LiNaBa2Si4O10F2 (C2/m) / ML-r²SCAN / optical dielectric constant 2.51
amorphous Sn64Mg22Ga14 oxide / ML-r²SCAN (remark: a learned potential made the glass) / static dielectric constant ε_0 13.6
film of cubic PbSe(100) on cubic GaP(110) / ML-r²SCAN+rVV10 with HSE06 band edges / VBO (PbSe relative to GaP) 0.50 eV
BeMnSi3O9 (P-6c2) / ML-r²SCAN+U / estimated energy gap 2.67 eV
YMgAuO3 (I-42m) / ML-r²SCAN (remark: without LO-TO splitting) / highest-frequency Γ mode without LO–TO splitting 649 cm^-1
La7Ga6Ni5RuAu15 (C2) / ML-r²SCAN / estimated energy gap 0.00 eV
GdAu3Al7 (R-3c) / ML-r²SCAN / bulk modulus 114 GPa
Cs2Rb2Bi2O5 (P1) / ML-r²SCAN+rVV10 / hole effective mass m_h* 7.2 m_e
Mg2SiS4 (P2_1/c), (110) slab, from the bulk band edges / ML-HSE06 / ionisation energy 7.17 eV
non-crystalline Se0.84Ge0.09Nb0.07 / ML-r²SCAN+rVV10 (remark: a learned potential made the glass) / gravimetric density 4.28 g/cc
LaHBr2 (P2_1/m) / ML-r²SCAN+rVV10 / hole effective mass m_h* 2.38 m_e
Yb3Ge5 on Si(111) / ML-r²SCAN / interfacial energy per unit area (γ_int) 0.39 J/m^2
tetragonal BaNb4O6(001) on sillenite Bi12SiO20(110) / ML-r²SCAN+rVV10 with HSE06 band edges (remark: this method failed a lab check) / E_c − E_F at the interface 0.57 eV
Ta2TiNi2SnPt2 (P4mm) / ML-r²SCAN / estimated energy gap 0.00 eV
bcc Mo(100)/orthorhombic SrSnO3(010) / ML-r²SCAN+rVV10 (remark: this method failed a lab check) / interfacial work of separation 3.19 J/m^2
film of orthorhombic Ba2ZnSb2(010) on cubic CoO(100) / ML-r²SCAN+rVV10 with HSE06 band edges / VBO (Ba2ZnSb2 relative to CoO) 1.51 eV
LaPd (Pnma), (211) slab / ML-r²SCAN / E_vac − E_F 2.83 eV
Th6SbS4 (Cmcm), interstitial sulfur (S_i) diffusion, path: the easiest / ML-r²SCAN on a learned potential's paths / activation energy for migration 1.43 eV
Ti9Re7Ni2 (Cmmm) / ML-r²SCAN / estimated energy gap 0.00 eV
MgHfN2 (I41/amd), C on N's site, in the growth that favours it most / ML-r²SCAN with HSE06 band edges (remark: further charges may be stable) / defect formation energy with E_F halfway between the VBM and CBM 1.80 eV
cubic LaTe(100)/cubic PbSe(100) / ML-r²SCAN+rVV10 (remark: this method failed a lab check) / interfacial work of separation 0.87 J/m^2
Ca5GeSb2 (Pnma) / ML-r²SCAN+rVV10 / CBM effective mass 0.76 m_e
RhBi4 (Fddd) / ML-r²SCAN+rVV10 / orientation-averaged linear expansion coefficient α(300 K) 13.8 ppm/K
MgZn8Cd2Pd4O15 (R3) / ML-HSE06 / optical dielectric constant 4.86